# A fitted model's guesses for materials that may not exist (not first-principles results)

| formula | space group | method | result |
|---|---|---|---|
| Nb3V9Cu8Rh5W15 | P4/mmm | ML-r²SCAN | plasma frequency 3.22 eV |
| Fe2Ni9Sn | P4/mmm | ML-r²SCAN | plasma frequency 4.16 eV |
| Ho2MnNiBi2Sb2 | F-43m | ML-r²SCAN | plasma frequency 2.25 eV |
| Y2NiGaSi5 | Amm2 | ML-r²SCAN | plasma frequency 4.17 eV |
| Ca8Ag2Te | C2/m | ML-r²SCAN | plasma frequency 2.45 eV |
| Zr21Pa7Nb3InFe4 | P-62m | ML-r²SCAN | plasma frequency 1.91 eV |
| SrNiP2Al4 | R-3m | ML-r²SCAN | plasma frequency 3.01 eV |
| Sr3Al8Zn2Cu2Ag3 | R-3m | ML-r²SCAN | plasma frequency 4.44 eV |
| LaRuPdGe2 | I-4m2 | ML-r²SCAN | plasma frequency 3.73 eV |
| LaY10Sc5Ir4Ru2 | P4mm | ML-r²SCAN | plasma frequency 2.38 eV |
| W2ReNi3 | P2_1/m | ML-r2SCAN, from the Fermi surface | mean plasma frequency 3.67 eV |
| La3Mg2AlGa6Pd12 | P-3m1 | ML-r²SCAN | plasma frequency 4.47 eV |
| Ni3CO2 | Immm | ML-r²SCAN | plasma frequency 2.97 eV |
| Ta4W3Nb4 | C2/m | ML-r²SCAN | plasma frequency 6.15 eV |
| CaZn2Si3Ni2Sn3 | I-42m | ML-r²SCAN | plasma frequency 4.05 eV |
| La5AuSe4 | Immm | ML-r2SCAN+rVV10 | plasma frequency 2.59 eV |